crystal; method; remark; estimated Tauc-plot optical bandgap [eV]
Si-P-Zr-B-O glass (cation ratio Si:P:Zr:B = 31:24:22:23); ML-r²SCAN with HSE06's shift; "a learned potential made the glass; this method failed a lab check"; 5.94
Zr/P-doped SiO₂ glass (11 cation % Zr and 8 cation % P); ML-r²SCAN with HSE06's shift; "a learned potential made the glass; this method failed a lab check"; 6.22
amorphous Ti32La32Zr21Si15 oxide; ML-r²SCAN with HSE06's shift; "a learned potential made the glass; this method failed a lab check"; 4.56
La₄₄.₆O₃₂.₁N₂₃.₂ glass; ML-r²SCAN with HSE06's shift; "a learned potential made the glass; this method failed a lab check"; 2.68
amorphous Ge16Te33Se51; ML-r²SCAN with HSE06's shift; "a learned potential made the glass; this method failed a lab check"; 1.07
germanium-antimony-tellurium-selenium glass (27 at.% Ge, 14 at.% Sb, 17 at.% Te and 42 at.% Se); ML-r²SCAN with HSE06's shift; "a learned potential made the glass; this method failed a lab check"; 1.01
tin-arsenic-selenium glass (11 at.% Sn, 48 at.% As and 41 at.% Se); ML-r²SCAN with HSE06's shift; "a learned potential made the glass; this method failed a lab check"; 1.01
amorphous Ga37Sn34Zn29 oxide; ML-r²SCAN with HSE06's shift; "a learned potential made the glass; this method failed a lab check"; 2.51
amorphous Al17P5S43Te35; ML-r²SCAN with HSE06's shift; "a learned potential made the glass; this method failed a lab check"; 0.85
tin-antimony-selenium glass (7 at.% Sn, 9 at.% Sb and 84 at.% Se); ML-r²SCAN with HSE06's shift; "a learned potential made the glass; this method failed a lab check"; 1.26
silicon-tellurium-sulfur glass (53 at.% Si, 20 at.% Te and 27 at.% S); ML-r²SCAN with HSE06's shift; "a learned potential made the glass; this method failed a lab check"; 1.54
titanium-antimony-tellurium glass (24 at.% Ti, 51 at.% Sb and 25 at.% Te); ML-r²SCAN with HSE06's shift; "a learned potential made the glass; this method failed a lab check"; 0.92
antimony-selenium-sulfur glass (15 at.% Sb, 47 at.% Se and 38 at.% S); ML-r²SCAN with HSE06's shift; "a learned potential made the glass; this method failed a lab check"; 1.47
La-Nb-P-Si-O glass (cation ratio La:Nb:P:Si = 61:19:12:8); ML-r²SCAN with HSE06's shift; "a learned potential made the glass; this method failed a lab check"; 4.83
tin-germanium-tellurium glass (58 at.% Sn, 15 at.% Ge and 27 at.% Te); ML-r²SCAN with HSE06's shift; "a learned potential made the glass; this method failed a lab check"; 0.27
amorphous Ta75Ni25 oxide; ML-r²SCAN with HSE06's shift; "a learned potential made the glass; this method failed a lab check"; 4.57